Surrogate-model predictions

formula & symmetry & case & method & result \\
\hline
zinc-blende AlAs & - & complex of a Te atom occupying an As site and a Cl_i interstitial & estimated HSE06 & binding energy (positive if they attract) (Te_As(+1) + Cl_i(-1) → Te_As–Cl_i(0)) 0.6 eV \\
monoclinic HfO2 & P21/c & single Be atom replacing Hf as a nearest neighbour of substitutional Ta on the Hf site & estimated HSE06 & charge-conserving binding energy for Be_Hf(+1) + Ta_Hf(+1) → Be_Hf–Ta_Hf(+2) 0.11 eV \\
α-Al2O3 & - & complex of molybdenum substituting for aluminum and a potassium atom at an interstitial site & estimated HSE06 & binding energy associated with Mo_Al(-1) + K_i(+1) → Mo_Al–K_i(0) 0.96 eV \\
wurtzite GaN & - & nearest-neighbour configuration of Sr at a site normally held by Ga and a single F interstitial & surrogate HSE06 & energy gain upon Sr_Ga(0) + F_i(+1) → Sr_Ga–F_i(+1) 0.99 eV \\
zinc-blende GaAs & F-43m & complex of Sn at a Ga site and interstitial Na & estimated HSE06 & binding energy of the neutral pair -0.03 eV \\
diamond (C) & - & complex of substitutional B on the C sublattice and a V_C vacancy & surrogate HSE06 & binding energy (positive if they attract) (between neutral defects) 3.88 eV \\
2H-WSe2 & P63/mmc & Be_i-H_i pair & ML-HSE06 & pair binding energy at total charge +3 -0.77 eV \\
bixbyite Y2O3 & - & interstitial Fe directly beside the Y interstitial & ML-HSE06 & binding energy (positive if they attract) (Fe_i(0) + Y_i(-1) → Fe_i–Y_i(-1)) 0.71 eV \\
zinc-blende ZnS & F-43m & B on the Zn sublattice directly beside one Sc atom in place of a host Zn atom & ML-estimated HSE06 & binding energy evaluated at mid-gap -0.2 eV \\
zinc-blende InP & F-43m & nearest-neighbor pair of a H atom at an interstitial site and Lu substituting for In & ML-HSE06 & pair binding energy (Lu_In(0) + H_i(+1) → Lu_In–H_i(+1)) 0.21 eV \\
wurtzite AlN & P63mc & 1NN complex of Mn on the Al sublattice with an interstitial O atom & ML-predicted HSE06 & charge-conserving binding energy for Mn_Al(-1) + O_i(-2) → Mn_Al–O_i(-3) -0.75 eV \\
cubic BAs & F-43m & Be_B-F_As pair & ML-predicted HSE06 & complex binding energy for total charge +1 2.17 eV \\